Estimated by a model fitted to DFT

The B–Ti complex (B(Hf)–Ti(Hf)) in monoclinic HfO2 was studied in ML-HSE (remark: shallow levels aren't counted), where its transition level above valence band (+2/+1) equals 0.3 eV. The B–Te complex (B(C)–Te(C)) in 4H-SiC (space group P6_3mc) was studied in surrogate HSE, where its binding energy (positive if they attract) (Fermi level at the valence band's top) equals 0.45 eV. The P–Ga complex (P(Ga)–Ga(i)) in wurtzite GaN (space group P6_3mc) was studied in ML-predicted HSE, where its binding energy (positive if they attract) (Fermi level at the conduction band's bottom) equals 2.42 eV. Be on Zr's site next to interstitial Mn in monoclinic ZrO2 (space group P21/c) was studied in ML-estimated HSE, where its binding energy (positive if they attract) (Be_Zr(0) + Mn_i(+3) → Be_Zr–Mn_i(+3)) equals 2.65 eV. The B–Mo complex (B(Ga)–Mo(Ga)) in zinc-blende GaAs (space group F-43m) was studied in ML-HSE, where its binding energy (positive if they attract) (between neutral defects) equals 0.07 eV. The Ge–K complex (Ge(C)–K(i)) in diamond (C) was studied in ML-HSE, where its binding energy (positive if they attract) (between neutral defects) equals -0.18 eV. Within ML-HSE, the As–Ga complex (As(O)–Ga(Ge)) in argutite (GeO2) is found to have a binding energy (positive if they attract) (As_O(+1) + Ga_Ge(-1) → As_O–Ga_Ge(0)) of 0.59 eV. The As–N complex (As(N)–N(i)) in 2H-AlN was studied in ML-HSE, where its binding energy (positive if they attract) (As_N(+2) + N_i(+2) → As_N–N_i(+4)) equals 1.21 eV. Within surrogate HSE, P on Ga's site next to interstitial C in β-Ga2O3 (space group C2/m) is found to have a binding energy (positive if they attract) (between neutral defects) of 1.7 eV. Within estimated HSE, the Ga–H complex (Ga(O)–H(i)) in bixbyite In2O3 (space group Ia-3) is found to have a binding energy (positive if they attract) (between neutral defects) of 1.37 eV. The N–Na complex (N(B)–Na(B)) in h-BN was studied in ML-predicted HSE, where its binding energy (positive if they attract) (Fermi level at the valence band's top) equals 2.37 eV. Within surrogate r²SCAN, Ag(i) diffusion in ordered ferroelectric Hf0.5Zr0.5O2 (net charge 0) is found to have a migration barrier of 1.43 eV. Pd on Si's site next to interstitial Cl in diamond cubic Si (space group Fd-3m) was studied in ML-HSE, where its binding energy (positive if they attract) (Pd_Si(-1) + Cl_i(+1) → Pd_Si–Cl_i(0)) equals 1.25 eV. The Si–vacancy complex (Si(Sn)–V(O)) in tetragonal rutile SnO2 was studied in surrogate HSE, where its binding energy (positive if they attract) (between neutral defects) equals 0.13 eV. Ga(i) diffusion in α-quartz SiO2 (triply positive) was studied in ML-HSE, where its migration barrier equals 0.18 eV. As migration by the vacancy mechanism in Al2O3 (space group R-3c) (corundum, on O's site, paired with a vacancy of O, charge -1) was studied in estimated HSE, where its migration barrier equals 4.81 eV. Interstitial Cu next to interstitial F in wurtzite BeO (space group P63mc) was studied in ML-HSE, where its binding energy (positive if they attract) (Cu_i(-1) + F_i(-1) → Cu_i–F_i(-2)) equals 0.55 eV.